Estimates from a network trained on simulations for possibly hypothetical materials (not simulated directly):

When Ca1 Pd1 Zn11 in C2/m is calculated with ML-DFT-r2SCAN, the volume-normalised absorption cross-section of a small spherical particle in water over 400–700 nm is 13.6 μm²/μm³. When Ca1 Ir1 Y1 in C2/m is calculated with ML-DFT-r2SCAN, the volume-normalised absorption cross-section of a small spherical particle in water over 400–700 nm is 18.5 μm²/μm³. When Co1 Cu1 Hf2 in Fm$\bar{3}$m is calculated with ML-DFT-r2SCAN, the volume-normalised absorption cross-section of a small spherical particle in water over 400–700 nm is 17.3 μm²/μm³. When Al3 Ba1 In1 in I4mm is calculated with ML-DFT-r2SCAN, the volume-normalised absorption cross-section of a small spherical particle in water over 400–700 nm is 10.1 μm²/μm³. When Al1 Ga6 Zn6 in Immm is calculated with ML-DFT-r2SCAN, the volume-normalised absorption cross-section of a small spherical particle in water over 400–700 nm is 3.42 μm²/μm³. We ran ML-DFT-r2SCAN on Zr4Tl4C3 in P-1 and found that its volume-normalised absorption cross-section of a small spherical particle in water over 400–700 nm is 14.6 μm²/μm³. We ran ML-r2SCAN+U on Sr2CuZrO6 in Fm-3m and found that its volume-normalised absorption cross-section of a small spherical particle in water over 400–700 nm is 20.8 μm²/μm³. We ran ML-DFT-r2SCAN on Sc2Ru2InAl3 in Cm and found that its volume-normalised absorption cross-section of a small spherical particle in water over 400–700 nm is 16.0 μm²/μm³. When Ga12 Ho4 Pd1 in Im$\bar{3}$m is calculated with ML-DFT-r2SCAN, the volume-normalised absorption cross-section of a small spherical particle in water over 400–700 nm is 10.9 μm²/μm³. When As4 Mo1 Rh1 Ti2 in Pmm2 is calculated with ML-DFT-r2SCAN, the volume-normalised absorption cross-section of a small spherical particle in water over 400–700 nm is 12.1 μm²/μm³. We ran ML-DFT-r2SCAN on Na7LiYMg2Zn4 in R3 and found that its volume-normalised absorption cross-section of a small spherical particle in water over 400–700 nm is 32.9 μm²/μm³. When Ag1 Ti1 Y1 in Fmmm is calculated with ML-DFT-r2SCAN, the volume-normalised absorption cross-section of a small spherical particle in water over 400–700 nm is 19.5 μm²/μm³. When Si2 Ta1 Zn2 in P$\bar{1}$ is calculated with ML-DFT-r2SCAN, the volume-normalised absorption cross-section of a small spherical particle in water over 400–700 nm is 9.7 μm²/μm³. We ran ML-DFT-r2SCAN on In3 Li14 Pt12 in P$\bar{1}$ and found that its volume-normalised absorption cross-section of a small spherical particle in water over 400–700 nm is 20.9 μm²/μm³. We ran ML-DFT-r2SCAN on Au2 Ba2 Ca2 Cu1 in P4mm and found that its volume-normalised absorption cross-section of a small spherical particle in water over 400–700 nm is 42.8 μm²/μm³. We ran ML-DFT-r2SCAN on Ag1 La1 Zr2 in P4/mmm and found that its volume-normalised absorption cross-section of a small spherical particle in water over 400–700 nm is 15.5 μm²/μm³. We ran ML-DFT-r2SCAN on Mn1 Pd14 Ta1 in P4/mmm and found that its volume-normalised absorption cross-section of a small spherical particle in water over 400–700 nm is 13.1 μm²/μm³. We ran ML-DFT-r2SCAN on Ba3Pt8Bi in R3m and found that its volume-normalised absorption cross-section of a small spherical particle in water over 400–700 nm is 13.7 μm²/μm³. We ran ML-r2SCAN+rVV10 on Ca2RhMg in R3m and found that its volume-normalised absorption cross-section of a small spherical particle in water over 400–700 nm is 31.4 μm²/μm³. We ran ML-DFT-r2SCAN on Ac2 Sc1 Ti2 Zn5 in I4/mmm and found that its volume-normalised absorption cross-section of a small spherical particle in water over 400–700 nm is 16.6 μm²/μm³. We ran ML-DFT-r2SCAN on Ag3 Hf1 in Pmmn and found that its volume-normalised absorption cross-section of a small spherical particle in water over 400–700 nm is 20.2 μm²/μm³. When Ni1 Pd2 V1 in P4/nmm is calculated with ML-DFT-r2SCAN, the volume-normalised absorption cross-section of a small spherical particle in water over 400–700 nm is 9.9 μm²/μm³. We ran ML-DFT-r2SCAN on ordered Ca$_7$Mg$_{2.5}$Zn$_{10.5}$ in Aea2 and found that its volume-normalised absorption cross-section of a small spherical particle in water over 400–700 nm is 24.9 μm²/μm³. When Ag1 N4 Pd3 in R$\bar{3}$m is calculated with ML-DFT-r2SCAN, the volume-normalised absorption cross-section of a small spherical particle in water over 400–700 nm is 18.0 μm²/μm³.